Estimated by a model fitted to DFT

1. Pnnm CrB4(100) on P-421c Pd4Se(100): surrogate r2SCAN+rVV10 separation work 4.5 J m-2
2. Mg(0001) on Sn-ended Zr2SnC(0001) (211 MAX structure): surrogate r2SCAN+rVV10 (remark: this method has passed no lab check, and failed one on pairs that react) ideal work of separation (W_sep) 1.8 J m-2
3. fluorite-type DyH2(111) on top of orthorhombic PdSi(111): surrogate r2SCAN+rVV10 separation work 2.2 J m-2
4. monoclinic Ni3Sn4(100) on top of hexagonal MnAs(10-10): surrogate r2SCAN+rVV10 separation work 2.1 J m-2
5. hexagonal Co(0001) on top of orthorhombic ScGe(111): surrogate r2SCAN+rVV10 separation work 2.9 J m-2
6. La(111) on top of La2SiO5(100): surrogate r2SCAN+rVV10 (remark: this method failed a lab check: a work of adhesion's change between two substrates) ideal work of separation (W_sep) 1.3 J m-2
7. cubic YSb(100) on top of hexagonal BeO(10-10): surrogate r2SCAN+rVV10 (remark: this method failed a lab check: work of separation) separation work 1.1 J m-2
8. P63/mmc Ta2AlC(0001) on Fm-3m GdSb(100): surrogate r2SCAN+rVV10 separation work 3.1 J m-2